Machine-learning estimates, not calculations

## β-Co(100) on HfB12(111)
surrogate r²SCAN+rVV10 results
work of separation W_sep: 5.4 J/m2

## Rh(001) on TaSi2(0001)
surrogate r²SCAN+rVV10 results
remark: this method has passed no lab check, and failed one on pairs that react
work of separation W_sep: 5.5 J/m2

## SrPd2(110) on K2Te(110)
surrogate r²SCAN+rVV10 results
remark: this method failed a lab check: work of separation
work of separation W_sep: 0.9 J/m2

## cubic ZrO2(110) on LiTa3O8(110)
surrogate r²SCAN+rVV10 results
work of separation W_sep: 2 J/m2

## Pt3Sn(111) on Al-ended Ta2AlC(0001) (211 MAX structure)
surrogate r²SCAN+rVV10 results
remark: this method has passed no lab check, and failed one on pairs that react
work of separation W_sep: 3.9 J/m2

## P63/mmc Mg(0001) on P4/nmm SrHBr(001)
surrogate r²SCAN+rVV10 results
remark: this method failed a lab check: work of separation
work of separation W_sep: 0.2 J/m2

## Zr5Al3C(0001) on Ti2InN(0001)
surrogate r²SCAN+rVV10 results
work of separation W_sep: 4.1 J/m2

## Pnma Pt3Ge2(001) on Fm-3m GeTe(111)
surrogate r²SCAN+rVV10 results
remark: this method failed a lab check: work of separation
work of separation W_sep: 1 J/m2